tetragonal indium gallium arsenide (InGaAs2) (space group P-4m2), indium interstitial migration, ion charge: 3, path: the easiest | ML-r²SCAN on a learned potential's paths | diffusion barrier: 0.74 eV
ZrCu5/InAs(001) | ML-r²SCAN | interfacial energy γ: 0.40 J/m2
Mg3Al2Si3O12 (space group Ia-3d), Ti on Al's site | ML-DD-RSH-CAM (remark: further charges may be stable) | transition level ε(+1/0) measured from the VBM: 5.25 eV
In0.375Ga0.625As0.0625Sb0.9375/AlxGa1−xSb (x = 0.1875) heterojunction grown on InP(001) | ML-HSE06 with spin–orbit coupling (remark: this method failed a lab check) | conduction band discontinuity ΔEc (positive if higher in Al0.1875Ga0.8125Sb): 0.27 eV
monoclinic rhodium cadmium silicide (Rh16CdSi15) (space group Cm) | ML-r²SCAN | predicted bandgap: 0.00 eV
tetragonal potassium mercury lead oxide (K2HgPbO4) (space group P4/n), (001) surface plane | ML-r²SCAN | E_surf: 0.37 J/m2
cubic H33C34N3 (space group Im-3) | ML-r²SCAN+rVV10 | formation energy: 0.01 eV per atom
triclinic Mn3Ge3As2P7Pd21O42 (space group P1) | ML-r²SCAN | formation energy: -1.33 eV per atom
tetragonal MgCr(CN)4 (space group P4/mcc) | ML-r²SCAN+rVV10 and HSE06 | static εr: 5.05
Ba0.5Sr0.5Hf0.5Sn0.5O3/LaxBi1−xScO3 (x = 0.5) heterojunction grown on LaYO3(001) | an ML model of a dielectric-dependent hybrid with spin–orbit coupling (remark: this method failed a lab check) | conduction band discontinuity ΔEc (positive if higher in La0.5Bi0.5ScO3): -1.45 eV
orthorhombic intermetallic CaPtAl3 (space group Pnma) | ML-r²SCAN | Drude plasma energy ħΩ_p: 3.87 eV
monoclinic cesium gold sulfide (CsAuS3) (space group C2/c) | ML-r²SCAN | optical dielectric constant calculated with r2SCAN: 4.54
tetragonal intermetallic SmPdMn2 (space group P4/nmm) | ML-r²SCAN | ρ(300 K): 74 μΩ cm
TiPt8 on Ga2AsP(001) | ML-r²SCAN | interfacial energy γ: 0.12 J/m2
amorphous Te33S67 | ML-r²SCAN+D3 (remark: a learned potential made the glass) | E_form: 0.08 eV per atom
monoclinic magnesium gold sulfide (MgAu2S2) (space group P21) | ML-r²SCAN+rVV10 (remark: without LO-TO splitting) | highest optical phonon frequency at Γ: 377 cm-1